compound  space group  case  functional  ΔH_sol (elemental solute reference) [eV]
Ru  P63/mmc  dilute Cu solute  ML-DFT-r2SCAN  0.9
hexagonal Zn  No. 194  dilute solid solution of barium  ML-DFT-r2SCAN  2.4